At the ML-r2SCAN+rVV10 level, Ti0.63Nb0.26Sc0.09Zr0.02Ox glass (remark: a learned potential made the glass) shows a per-atom formation energy of -3.2 eV per atom.

At the ML model of a dielectric-dependent hybrid + spin-orbit coupling level, the interface of Sr0.5Pb0.5ZrO3 with BaZrO3 (substrate: PbSnO3(001)) (remark: this method failed a lab check) shows a conduction band lineup (BaZrO3 measured from Sr0.5Pb0.5ZrO3) of -0.2 eV.

According to ML-r2SCAN+rVV10, amorphous Sb46Zn40Al14 oxide (remark: a learned potential made the glass) has a mass density ρm of 5.7 g cm⁻³.

According to ML-r2SCAN+rVV10, Al-Hf-O-N glass (cation ratio Al:Hf = 59:41, N/(N+O) = 0.73) (remark: a learned potential made the glass) has a per-atom formation energy of -2.0 eV per atom.

According to ML-r2SCAN+rVV10, ReSbO2F8 [P2_1/c, No. 14] (300 K) has an isotopically pure κph of 0.8 W/m·K.

At the ML-DFT (PBEsol) level, Mg2GaW [P4/mmm, No. 123] shows an E_f of 0.1 eV per atom.

At the ML-r2SCAN+rVV10 level, Cu4Zr3Te6(001) [C2/m, No. 12] shows a workfunction of 4.4 eV.

According to ML-r2SCAN meta-GGA, Ta4AsSi(100) [P4/mcc, No. 124] has a workfunction of 4.2 eV.

At the ML-r2SCANh level, RbV3O6(SeO3)2 [P6_3, No. 173] shows a predicted energy gap of 3.7 eV.

According to ML-r2SCAN+rVV10, the hexagonal Ti (0001)/face-centered cubic Au (110) interface, fit 3 (remark: this method failed a lab check) has an interface separation energy of 4.3 J/m^2.

At the ML-r2SCAN+rVV10 level, BaSnV2O7 [Pc, No. 7] (remark: without LO-TO splitting) shows a highest-frequency Γ mode without LO–TO splitting of 948 cm^-1.

At the ML-r2SCAN+rVV10 level, C14H6Ag2N2NiO10 [P-1, No. 2] shows an E_f of -0.5 eV per atom.